Ba2MgCrO6 in Fm-3m | ML-r2SCAN+U | electron band mass: 1.8 m0
Pd3Sn(110) contact on hexagonal Si3N4(10-10) | ML-r2SCAN+rVV10 with HSE06 band edges (remark: this method failed a lab check) | Schottky barrier height for electrons: 4.1 eV
Nd3Cu4In2Si2 in Immm | ML-DFT (PBEsol) | electrical resistivity at 300 K: 33 micro-ohm cm
Al3CrO6 in R3 | ML-DFT (r2SCAN) | shear modulus: 151 GPa
Zr2InN(0001) contact on tetragonal HfO2(100), fit 2 | ML-r2SCAN+rVV10 with HSE06 band edges (remark: this method failed a lab check) | Schottky barrier height for electrons: 1.3 eV
SrSc3Si2 in P6/mmm | ML-DFT (r2SCAN) | shear modulus: 43 GPa
ordered Ba0.5Sr0.5GaN in R-3 | ML-r2SCAN+rVV10 | predicted electronic band gap: 0.0 eV
In0.6875Al0.25Ga0.0625As/In0.875Al0.125As on Al0.75Ga0.25Sb(001) | ML-HSE06 with spin–orbit coupling (remark: this method failed a lab check) | ΔEv (In0.6875Al0.25Ga0.0625As relative to In0.875Al0.125As): 0.0 eV